Output of a DFT surrogate for possibly hypothetical materials:

| compound | method | remark | Schottky barrier height for electrons [eV] |
|---|---|---|---|
| ML WSi2N4/CoSi2 (111) | ML-r2SCAN+rVV10 with HSE06 band edges | this method failed a lab check | 1.93 |
| monolayer ZrS2 on Cu(110) | ML-r2SCAN+rVV10 with HSE06 band edges | this method failed a lab check | 0.35 |
| monolayer phosphorene on Cd(10-10) | ML-r2SCAN+rVV10 with HSE06 band edges | this method failed a lab check | 0.32 |
| ML GaSe/TiC (100) | ML-r2SCAN+rVV10 with HSE06 band edges | this method failed a lab check | 1.04 |
| ML SnS/TaN (100) | ML-r2SCAN+rVV10 with HSE06 band edges | this method failed a lab check | 0.72 |
| ML SnSe2/CoSi2 (110) | ML-r2SCAN+rVV10 with HSE06 band edges | this method failed a lab check | 0.29 |
| ML MoSSe (Se side down)/Ir (111) | ML-r2SCAN+rVV10 with HSE06 band edges | this method failed a lab check | 1.02 |
| ML BiOI/In (101) | ML-r2SCAN+rVV10 with HSE06 band edges | this method failed a lab check | -0.44 |
| ML ZrNCl/NiSi2 (110) | ML-r2SCAN+rVV10 with HSE06 band edges | this method failed a lab check | 0.27 |
| monolayer MoSi2N4 on Zn(10-10) | ML-r2SCAN+rVV10 with HSE06 band edges | this method failed a lab check | 0.55 |
| ML WSSe (S side down)/Mo (111) | ML-r2SCAN+rVV10 with HSE06 band edges | this method failed a lab check | 0.65 |
| ML arsenene/Au (110) | ML-r2SCAN+rVV10 with HSE06 band edges | this method failed a lab check | 0.65 |